Task: estimate the ML-r²SCAN result for Li5O6Tc (C2/m, monoclinic).
Answer: m_h* 2.86 mₑ

Task: estimate the ML-RPBE result for the (10-1) surface plane of BaGe2N5Nb (P21, monoclinic).
Answer: OH adsorption energy (RPBE) 0.04 eV

Task: estimate the ML-r²SCAN result for amorphous La66Si25Hf6Al3 oxide (remark: a learned potential made the glass).
Answer: total dielectric constant (electronic + ionic) 19.2

Task: estimate the ML-DD-RSH-CAM result for the Cl self-interstitial in Cl5NaTc (C2/c, monoclinic) (remark: further charges may be stable).
Answer: E(0/+1) - E_VBM 1.99 eV